Machine-learning estimates, not calculations

When Pmc21 ScAlN2(110) [wurtzite (10-10)] on C2/m ZnV2O6(001) is calculated with ML-predicted r2SCAN+rVV10, the work of separation is 1.7 J/m². We ran ML-predicted r2SCAN+rVV10 on Pm3̄n Nb₃Te (111)/P3̄m1 Ni₂In₃ (0001) and found that its work of separation is 3.35 J/m². We ran ML-predicted r2SCAN+rVV10 on P6/mmm ThIr₅ (101̄0)/Pm3̄m LuMg (110) and found that its work of separation is 4.75 J/m². When Fm-3m ScSe(100) on Pnma BaCu2S2(001) is calculated with ML-predicted r2SCAN+rVV10 (remark: this method failed a lab check: work of separation), the work of separation is 1.08 J/m². When I4/mmm TiAl₃ (112)/P6/mmm ScB₂ (0001) is calculated with ML-predicted r2SCAN+rVV10, the work of separation is 4.76 J/m². When Cc Cu₂GeSe₃ (010)/P4̄m2 InGaP₂ (112) [zincblende (110)] is calculated with ML-predicted r2SCAN+rVV10, the work of separation is 1.52 J/m². We ran ML-predicted r2SCAN+rVV10 on I41/amd Sn(100) on P4/nmm LaCuOS(101) (remark: this method failed a lab check: work of separation) and found that its work of separation is 0.79 J/m². We ran ML-predicted r2SCAN+rVV10 on Fm3̄m Co₂MnGe (111)/R3̄m LiPb (112̄0) and found that its work of separation is 2.41 J/m². When Fd3̄m NdMg₂ (110)/Fm3̄m Pb (110) is calculated with ML-predicted r2SCAN+rVV10, the work of separation is 1.62 J/m². We ran ML-predicted r2SCAN+rVV10 on Ia3̄ Lu₂O₃ (110)/Pm3̄m TlCl (110) and found that its work of separation is 1.07 J/m². We ran ML-predicted r2SCAN+rVV10 on P2/c ScNbO₄ (010)/P4₂/mnm MnF₂ (100) and found that its work of separation is 0.9 J/m². When Bi (0001) on VSi₂ (0001) (C40 structure) is calculated with ML-predicted r2SCAN+rVV10 (remark: this method has passed no lab check, and failed one on pairs that react), the work of separation is 0.99 J/m².